## Y2Cr2C3 [C2/m]
ML-DFT (r2SCAN) results
largest sphere-integrated spin magnetic moment: 0.77 μ_B

## interface of In0.5Al0.1875Ga0.3125As with Zn0.5Mg0.5Se0.4375Te0.5625 on a (001) InAs substrate
ML-HSE06 with spin–orbit coupling results
predicted bandgap of Zn0.5Mg0.5Se0.4375Te0.5625: 2.25 eV

## ScSbSe3 [Pnma], (100) face, from the bulk band edges
ML-hybrid DFT (HSE06) results
electron affinity χ: 3.93 eV

## Zr2RuGa2 [C2/m]
ML-DFT (r2SCAN) results
D(EF): 0.62 per eV per atom

## V2Rh3Zn [P4/mmm]
ML-DFT (r2SCAN) results
Fermi-level density of states g(EF) in the presence of SOC: 0.67 per eV per atom

## monazite-type SmPO4
ML-DFT (r2SCAN) results
maximum IR mode intensity: 882 km/mol

## Mg15Co [P-6m2]
ML-DFT (r2SCAN) results
interband part of Im ε(ω) at a photon energy of 2 eV: 16.0

## LiFeIr3Al [P3m1]
ML-DFT (r2SCAN) results
D(EF): 0.351 per eV per atom

## Ca3Eu3Ni3Sb4Pd3 [Cmcm]
ML-DFT (r2SCAN) results
imaginary part of the dielectric function at 633 nm: 12.9

## amorphous FeP alloy (atomic ratio Fe:P = 89:11)
ML-DFT (r2SCAN) results
remark: a learned potential made the glass
average nearest-neighbor bond length: 2.578 Å

## Ba7VCu21Ge16 [P6_3/mmc]
ML-DFT (r2SCAN) results
lowest unscreened intraband plasma energy over electric-field directions: 1.63 eV

## MoO3 [P6_3cm]
ML-r2SCAN shifted to the HSE06 gap results
refractive index perpendicular to the c axis at 589 nm: 2.45

## Mg12Ga6Al [R-3]
ML-DFT (r2SCAN) results
D(EF): 0.366 per eV per atom

## ZrMnRuSi [F-43m]
ML-DFT (r2SCAN) results
interband part of Im ε(ω) at a photon energy of 2 eV: 19.1

## FePd2Al [P4mm]
ML-DFT (r2SCAN) results
Fermi-level density of states: 0.448 per eV per atom

## WSeS [P-3m1], S-site vacancy (V_S), Δμ at the growth limit of lowest defect ΔHf
ML-r2SCAN+rVV10 with HSE06 band edges results
remark: further charges may be stable
charge-state 0 formation energy (EF at the VB maximum): 2.17 eV